Estimated by a model fitted to DFT

ML-predicted r2SCAN+rVV10 run on Fm-3m ZrC(100) on Fm-3m LaP(100) (remark: this method failed a lab check: work of separation) finished: W_sep = 1 J m-2
ML-predicted r2SCAN+rVV10 run on Fd-3m Lu2Sn2O7(110) on P42/nmc HfO2(100) finished: W_sep = 2 J m-2
ML-predicted r2SCAN+rVV10 run on Fd-3m YIr2(110) on Fm-3m Rb2S(110) (remark: this method failed a lab check: work of separation) finished: W_sep = 1.3 J m-2
ML-predicted r2SCAN+rVV10 run on VB2 (10-12) (P6/mmm) deposited on ScSb (100) (Fm-3m) finished: W_sep = 2.7 J m-2
ML-predicted r2SCAN+rVV10 run on MoSi2 (101) (I4/mmm) deposited on LaAsTe (101) (Pnma) (remark: this method failed a lab check: work of separation) finished: W_sep = 1 J m-2
ML-predicted r2SCAN+rVV10 run on P4/mmm MnPt(001) on P42/nmc ZrO2(001) (remark: this method failed a lab check: work of separation) finished: W_sep = 1.7 J m-2
ML-predicted r2SCAN+rVV10 run on Bi (0001) (R-3m) deposited on Ni (110) (Fm-3m) finished: W_sep = 2 J m-2
ML-predicted r2SCAN+rVV10 run on NdCd (110) (Pm-3m) deposited on Hf5Ge3 (10-10) (P6_3/mcm) finished: W_sep = 2.8 J m-2